Approximate values: calculated results with some random noise added.

The predicted solute segregation energy ΔE_seg referenced to a bulk-like site in Si for B in place of Ge or Si at the interface of Si0.5Ge0.5 on Si(110) (1.19×10¹⁴ per cm²) (remark: the alloy is an ordered stand-in), using approximate DFT (r2SCAN), is -0.20 eV.
Approximate r2SCAN+rVV10 with HSE06 band edges predicts the n-SBH for a Pd (100) contact to 1L PbI2 (remark: the sheet didn't stay whole; this method failed a lab check: a barrier's change between two contacts, against spectra) to be about 0.80 eV.
Entry for the InGaP2 (001)/Ag interface (remark: this method failed a lab check: a barrier's change between two contacts on one III–V crystal; this method failed a lab check: a barrier's change between two nitrides or other such compounds on Si or Ge): approximate r2SCAN with HSE06 band edges p-SBH = 0.99 eV.
This section concerns diffusion of the Pt_Rh-V_Rh complex in fcc rhodium (Fm-3m), whose Arrhenius activation energy for diffusion in approximate DFT (r2SCAN) is about 3.97 eV.
The approximate DFT (r2SCAN) segregation energy normalised per defect for a Σ5 (210) grain boundary in rhodium with chlorine replacing the host atom at the spacious site is -2.3 eV.
The approximate DFT (r2SCAN) (−1/−3) charge transition level above the VBM for the complex formed by phosphorus substituting for silicon and interstitial oxygen in β-silicon nitride (P63/m) (remark: the host may rearrange around P_Si–O_i(-3)) is 4.14 eV.
The approximate DFT (r2SCAN) value of the solute segregation energy ΔE_seg referenced to a bulk-like site in Ge for S_Ge at the GaAs/Ge(110) heterointerface (1.46×10¹⁴/cm²) (remark: another sort of site lies lower) is about -0.45 eV.
Our approximate DFT (r2SCAN) estimate of the E_form(vacancy) for Cu migration by the vacancy mechanism in Au (Fm-3m, fcc, on Au's site, paired with a vacancy of Au) is 0.89 eV.
The predicted (+1/0) charge transition level below the CBM for the complex formed by a sulfur monovacancy and interstitial hydrogen in 2H-tungsten disulfide (P63/mmc), using approximate hybrid DFT (HSE06), is 1.2 eV.
The approximate DFT (r2SCAN) result for the metastable (−2/−3) charge transition level above the VBM of the complex formed by barium substituting for hafnium and interstitial fluorine in baddeleyite-type hafnium oxide (remark: Ba_Hf–F_i can rearrange into a lower defect) is 1.6 eV.
For Fe migration by the interstitial mechanism in HfZrO4 (Pc, ordered ferroelectric, charge +3, unpaired electrons: 1) (remark: If the spin changes on the way, to 3 unpaired electrons, the barrier in r2SCAN in the smaller cell could be as low as 2.37 eV; If the spin changes on the way, to 5 unpaired electrons, the barrier in r2SCAN could be as low as 2.23 eV; If the spin changes on the way, to 5 unpaired electrons, the barrier in HSE06 could be as low as 2.06 eV), the approximate DFT (r2SCAN) ΔE_m ([1 0 0] direction) is 2.8 eV.
Approximate hybrid DFT (HSE06) E_b (Fermi energy at mid-gap, energy released on pairing) for the complex formed by germanium substituting for zirconium and nitrogen substituting for oxygen in monoclinic zirconia (P21/c): about 0.6 eV.
Estimated segregation energy from bulk In0.5Ga0.5P for Sc in place of Al, Ga or In at the interface of In0.5Al0.5P on In0.5Ga0.5P(001) (0.78×10¹⁴ per cm²) (approximate DFT (r2SCAN)): 0.0 eV.
As for the ZnTiO3 (10-14)/InP (110) heterojunction, the valence-band edge of ZnTiO3 above that of InP with approximate r2SCAN+rVV10 with HSE06 band edges comes out at about -2.03 eV.
The approximate DFT (r2SCAN) unrelaxed W_sep for the largely disordered LuTi–a-HfO2 interface (remark: a learned potential made the glass) is 4.28 J/m^2.
